Mg vacancy in MgO (P63mc) was studied in ML-DFT (r2SCAN) (remark: further charges may be stable), where its (0/+) defect level above the top of the valence band equals 0.76 eV. Within ML-r2SCAN, quasi-harmonic to first order, Nb2TmN4 (Cmcm) is found to have a direction-averaged linear expansion coefficient α_L(300 K) computed with the r2SCAN functional of 7.7 ×10⁻⁶ K⁻¹. Within ML-r2SCAN and r2SCAN+rVV10, SnBaK2Te4 (P-1) is found to have an ε_s of 9.8. Within ML-DFT (r2SCAN), the (101) surface of MnTi2In4 (P4/mmm) is found to have a WF of 4.23 eV. a NbN (100) contact to 1L-InSe was studied in ML-r2SCAN+rVV10 with HSE06 band edges (remark: this method failed a lab check), where its n-type Schottky barrier equals 0.27 eV. SnBi42Pt7Pb3Au14 (P-31m) was studied in ML-r2SCAN+rVV10, where its bulk modulus B equals 70 GPa. Within ML-DFT (r2SCAN), a Hf2Ni contact to InGaP2 (110) is found to have an interface energy per unit area of -0.46 J/m². Within ML-DFT (r2SCAN), amorphous SiO2/HfO2 with a mixed-oxide dipole layer (75% Ac, 25% Al) (remark: a learned potential made the glass; this method failed a lab check; the HfO2 is largely crystalline) is found to have a threshold-voltage change (ΔV_TH) of -0.480 V. Within ML-DFT (r2SCAN), BiLiS (Pnma) is found to have a formation energy of -0.79 eV/atom. Within ML-r2SCAN+rVV10, Ir (111) on a PbWO4 (101) (scheelite structure) substrate (remark: this method failed a lab check) is found to have a work of interfacial separation per unit area of 0.74 J/m². The (0001) surface of Ti4Cr4As4PdS8 (P3m1) was studied in ML-DFT (r2SCAN), where its ΔE_ads(OH) at the r²SCAN level equals 0.96 eV. the MnPt (101) [P4/mmm]/Ga2Te5 (121) [I4/m] interface was studied in ML-r2SCAN+rVV10 (remark: this method failed a lab check), where its interface separation energy equals 1.61 J/m².